Estimates, from a fitted model

For each compound: ML-estimated energy gap [eV]; ML-estimated bulk modulus B [GPa]; ML-estimated atomic volume [Å³]; ML-estimated T_m [K]; ML-estimated formation enthalpy [eV/atom]
CuTeCS, 1.9, 33, 21, 766, 0.13
Ba3InBi4ClO13, 3.0, 50, 18.1, 1214, -1.79
BaNaInSe3, 2.6, 29, 30, 1154, -1.43
TlLaS2, 2.5, 40, 28, 1495, -1.71
Gd4CrBi0.01Sb0.99S9, 1.5, 67, 21, 1566, -1.72
Pr1.92Nd0.08ScNbO7, 3.7, 140, 13.5, 2229, -3.58
LaNO4, 4.7, 71, 13.1, 1235, -1.84
Pmc21 BaMgSe2, 3.2, 42, 29, 1551, -1.89
NaSr0.2Ba0.8H3, 3.8, 28, 16.0, 956, -0.49
Al3Cu3Se8Si, 2.4, 61, 22, 1261, -0.75
Cmce FeSi1.2As0.8, 0.45, 140, 13.9, 1376, -0.30
Na2Ga2GeSe6, 2.6, 24, 26, 888, -0.83
SrIn4Bi4Te6Se7, 0.58, 35, 30, 976, -0.51
Cu2Sn0.58Ge0.42S3, 1.3, 72, 19.5, 1082, -0.41
Zr0.59Nb0.41PbS3, 1.2, 41, 23, 1376, -1.14
Mn0.03Fe0.97S1.88, 1.0, 140, 13.8, 1490, -0.55
Cs2LiBiI6, 1.9, 13, 44, 798, -1.13
AlNdS3, 2.7, 90, 20, 1505, -1.88
Sr0.0116Zn1.1484Cu1.72Sn0.99Se4, 1.0, 59, 23, 1106, -0.51
Sn2AgSbSe6, 1.1, 34, 26, 846, -0.34
CsBiO2, 2.9, 24, 24, 1023, -1.44
BaMn1.99Co0.01Sb2, 0.40, 37, 28, 1507, -0.63
Tb(BiS2)2, 1.0, 53, 24, 1339, -0.99
Ca0.01Zn0.9899S, 3.7, 76, 19.9, 1863, -1.07